Machine-learning estimates, not calculations

ML-HSE06 run on α-Al2O3, nearest-neighbor pair of a Cu interstitial and C replacing an Al atom (remark: shallow levels aren't counted) finished: (-2/-3) level measured from the valence band maximum = 7.05 eV
surrogate HSE06 run on 4H-SiC, nearest-neighbour pair of the Ti_Si substitutional defect and the Be interstitial (remark: shallow levels aren't counted) finished: +1/0 charge-state transition energy above the VBM = 2.09 eV
surrogate HSE06 run on m-HfO2, single In atom replacing Hf with an extra Fe atom between lattice sites as its nearest neighbour finished: energy gain upon In_Hf(-1) + Fe_i(+2) → In_Hf–Fe_i(+1) = 0.81 eV
surrogate HSE06 run on wurtzite AlN in P63mc, complex of Te substituting for N and an Al atom at an interstitial site (remark: shallow levels aren't counted) finished: E(+4/+2) − E_VBM = 2.89 eV